ML estimates.

Calculations on cubic MgS(100) deposited on tetragonal PdHg(110) with ML-r2SCAN+rVV10 (remark: this method failed a lab check) yield a work of separation per unit area of 0.73 J/m2.
With ML-HSE06, we obtain for Sr2EuI6 (C2/m, No. 12) an estimated bandgap of 3.25 eV.